A fitted model's guesses for real and hypothetical materials:

[ML-r2SCAN] FeNi intermetallic in P4/mmm: plasma frequency ω_p = 7.27 eV
[ML-r²SCAN+U] CeU4O10 in R-3m: plasma frequency ω_p = 0.69 eV
[ML-r2SCAN] Nb15FeAg2Pd18 intermetallic in Cmmm: plasma frequency ω_p = 3.72 eV
[ML-r2SCAN] YSc2Pd4Al in R-3m: plasma frequency ω_p = 4.00 eV
[ML-r2SCAN] lanthanum zinc germanide (La6ZnGe2) in Immm: plasma frequency ω_p = 1.48 eV
[ML-r²SCAN+rVV10] CaInBi2 in F-43m: plasma frequency ω_p = 5.81 eV
[ML-r2SCAN] Li4MgTiGa2 intermetallic in P-4m2: plasma frequency ω_p = 2.29 eV
[ML-r2SCAN] CuZnAl intermetallic in P-3c1: plasma frequency ω_p = 6.95 eV
[ML-r²SCAN, from the Fermi surface] Zr2TaTi4N2 in P-6m2: mean plasma frequency = 2.86 eV
[ML-r2SCAN] Ba7Ca5 intermetallic in C2/m: plasma frequency ω_p = 1.33 eV
[ML-r2SCAN] CaCu2ZnGa intermetallic in Imm2: plasma frequency ω_p = 6.32 eV
[ML-r2SCAN] nickel gallium phosphide (Ni12GaP6) in R-3m: plasma frequency ω_p = 2.88 eV